formula & symmetry & theory & reflectance (650 nm) [%] \\
\hline
monoclinic Ni4Cu2Ca3 & #12 & ML-r2SCAN meta-GGA & 54.1 \\
trigonal Bi2Y3Te & #164 & ML-r2SCAN+rVV10 & 35.0 \\
tetragonal Cu4Co4Ga2Sc3Ge6 & #129 & ML-r2SCAN meta-GGA & 50.6 \\
tetragonal AuPd3Y2 & #99 & ML-r2SCAN meta-GGA & 47.4 \\
orthorhombic BiPd2Mg & #62 & ML-r2SCAN meta-GGA & 57.9 \\
orthorhombic AlGa3Ca4 & #25 & ML-r2SCAN meta-GGA & 59.6 \\
tetragonal Al3Pd4Ca2Si & #115 & ML-r2SCAN meta-GGA & 74.7 \\
hexagonal HfScB4 & #191 & ML-r2SCAN meta-GGA & 36.1 \\
tetragonal Ta2Ru5B2Ga & #127 & ML-r2SCAN meta-GGA & 51.9 \\
hexagonal InTiCu2 & #194 & ML-r2SCAN meta-GGA & 51.1 \\
rhombohedral MoNbSi2Sb2 & #146 & ML-r2SCAN meta-GGA & 47.2 \\
MnCo3Al4 & P4/mmm & ML-r2SCAN meta-GGA & 49.2 \\